Neural-network predictions (not calculations).

ML-r²SCAN run on Sn3Se2Ga (#123) finished: cohesive energy per atom = 3.17 eV per atom
ML-r²SCAN run on cadmium osmate (#29), at 300 K finished: κ-weighted median phonon relaxation time = 8.6 ps
ML-r2SCAN and r2SCAN+rVV10 run on Ac4Te5S (Cm) finished: highest longitudinal-optic (LO) polar mode frequency = 235 cm⁻¹
ML-r2SCAN+rVV10 run on hexagonal CuI(0001)A/GdTaO4(010) interface, fit 2 finished: shortest interatomic distance across the interface = 2.07 Å
ML-r²SCAN run on Gd3SbO7 (#63) finished: density = 7.78 g/cm^3
ML-r²SCAN run on EuZn4Al8 (#139) finished: μ_0M_s = 0.073 T
ML-r2SCAN+rVV10 shifted to the HSE06 gap run on C10H12N2NiO6As2 (#2) finished: ideal PCE at 0.5 μm absorber thickness (direct transitions only) = 0.2 %
ML-r2SCAN+rVV10 with HSE06 band edges run on CdZnTe2(100) [zincblende (110)] deposited on Mg2SiO4(100) finished: CBM of CdZnTe2 relative to Mg2SiO4 = -3.02 eV
ML-r2SCAN+rVV10 with HSE06 band edges run on R-3m HgIn(11-20) on P-4m2 InGaP2(112) [zincblende (110)], fit 3 (remark: this method failed a lab check) finished: EF − Ev at the interface = 0.78 eV
ML-r2SCAN+U+rVV10 run on Mn3La2Se4Br4 (#64) finished: CB1–CB2 separation within the CBM spin channel = 0.03 eV
ML-r²SCAN run on La10Ir8Pt5Rh12Au15 (#115) finished: wavelength of the reflectance dip = 485 nm
ML-r²SCAN run on Zr4IrV (#65) finished: interband ε2 at 2 eV = 25.5